Surrogate-model predictions

With ML-predicted HSE06, we obtain for a lithium interstitial defect adjacent to the aluminum self-interstitial (Li_i–Al_i) in corundum (Al2O3) (remark: shallow levels aren't counted) a (0/2−) thermodynamic transition level above the valence band edge of 8.08 eV. Calculations on a lithium interstitial defect adjacent to iron incorporated on the hafnium sublattice (Li_i–Fe_Hf) in monoclinic HfO2 in P21/c, No. 14 with ML-HSE06 (remark: shallow levels aren't counted) yield a (0/−) thermodynamic transition level above the valence band edge of 2.93 eV.